W6B4C (space group Pbam); ML-r2SCAN meta-GGA; interband ε2 (5 eV): 13.5
hexagonal Ta2PbC (space group P6_3/mmc, #194); ML-r2SCAN meta-GGA; interband ε2 (5 eV): 12.2
cubic Dy3P6Pd5Pt15 (space group Fm-3m, #225); ML-r2SCAN meta-GGA; interband ε2 (5 eV): 7.82
monoclinic ErZn11Al (space group C2/m, #12); ML-r2SCAN meta-GGA; interband ε2 (5 eV): 4.12
Y15Mn12Ni6Ag18Pd (space group C2/m); ML-r2SCAN meta-GGA; interband ε2 (5 eV): 5.30
monoclinic Zn4Rh3 (space group C2/m, #12); ML-r2SCAN meta-GGA; interband ε2 (5 eV): 7.71
rhombohedral Rh3MgPd4 (space group R-3m, #166); ML-r2SCAN meta-GGA; interband ε2 (5 eV): 4.85
monoclinic Y9Al4In8Au6 (space group P2/m, #10); ML-r2SCAN meta-GGA; interband ε2 (5 eV): 6.50
triclinic Te2AgIn3Al4 (space group P-1, #2); ML-r2SCAN meta-GGA; interband ε2 (5 eV): 4.22
orthorhombic LaMg6Zn6 (space group Immm, #71); ML-r2SCAN meta-GGA; interband ε2 (5 eV): 2.96
Ru4InGe6 (space group I-42m); ML-r2SCAN meta-GGA; interband ε2 (5 eV): 14.6
tetragonal Ca5Pd2Ge (space group I4/mcm, #140); ML-r2SCAN meta-GGA; interband ε2 (5 eV): 4.49
Ce6GaP3Se2 (space group C2/m); ML-r2SCAN meta-GGA; interband ε2 (5 eV): 8.23
orthorhombic Sr5Y5Ga6Ni4Ag5 (space group Imm2, #44); ML-r2SCAN meta-GGA; interband ε2 (5 eV): 4.82
orthorhombic La2Pa2Te7 (space group Imm2, #44); ML-r2SCAN+rVV10; interband ε2 (5 eV): 10.7
tetragonal La4CoPd (space group P4/mcc, #124); ML-r2SCAN meta-GGA; interband ε2 (5 eV): 5.69
trigonal SrY2Ti4Ag (space group P-3m1, #164); ML-r2SCAN meta-GGA; interband ε2 (5 eV): 4.21
Hf3YPd12 (space group P4/mmm); ML-r2SCAN meta-GGA; interband ε2 (5 eV): 9.2
hexagonal Sc15Zn3In3Ga5Rh7 (space group P-62m, #189); ML-r2SCAN meta-GGA; interband ε2 (5 eV): 8.9
tetragonal BaPd4As3 (space group P4/mmm, #123); ML-r2SCAN meta-GGA; interband ε2 (5 eV): 6.44
tetragonal Mg2NiAu4 (space group I-42m, #121); ML-r2SCAN meta-GGA; interband ε2 (5 eV): 4.43
orthorhombic CaLa2Zn (space group Immm, #71); ML-r2SCAN meta-GGA; interband ε2 (5 eV): 3.93
MgCr3B4 (space group Cmcm); ML-r2SCAN meta-GGA; interband ε2 (5 eV): 9.7
Sr2AcMn2Ni6Ge9 (space group P-6m2); ML-r2SCAN meta-GGA; interband ε2 (5 eV): 9.4
orthorhombic Ca2La2Ta3AlZn (space group Imma, #74); ML-r2SCAN meta-GGA; interband ε2 (5 eV): 5.72
PrIr3Si2 (space group P6/mmm); ML-r2SCAN meta-GGA; interband ε2 (5 eV): 7.57
Y2V12Si7GeSb4 (space group P1); ML-r2SCAN meta-GGA; interband ε2 (5 eV): 12.2
orthorhombic Eu2PtCu3 (space group Pmm2, #25); ML-r2SCAN meta-GGA; interband ε2 (5 eV): 4.46
trigonal NaAl (space group P-3, #147); ML-r2SCAN meta-GGA; interband ε2 (5 eV): 1.98
orthorhombic ScOs2Al10 (space group Cmcm, #63); ML-r2SCAN meta-GGA; interband ε2 (5 eV): 11.6
rhombohedral Sc5Re8Si12 (space group R3m, #160); ML-r2SCAN meta-GGA; interband ε2 (5 eV): 13.5
Mg3Ti2Al18 (space group Fd-3m); ML-r2SCAN meta-GGA; interband ε2 (5 eV): 5.50